Calculated results with some random noise added

rutile GeO2 (P42/mnm), O vacancy
functional: approximate HSE06
+2/0 ionization level above the VBM: 2.6 eV